Estimates, from a fitted model

Columns: ML-estimated thermal expansion coefficient [10⁻⁶ K⁻¹]; ML-estimated thermal conductivity [W/(m K)]
Na2Te0.25Si0.75W2O9 14, 1.42